Machine-learning estimates for real and hypothetical materials (not first-principles results):

R-3m NaHF2(01-12) on top of P63mc ZnO(11-20)
functional: ML-r²SCAN+rVV10
remark: this method failed a lab check
W_sep: 0.7 J/m²

P63/mmc Mg(0001) on top of Fd-3m Ti2C(100)
functional: ML-r²SCAN+rVV10
remark: this method failed a lab check
W_sep: 1.9 J/m²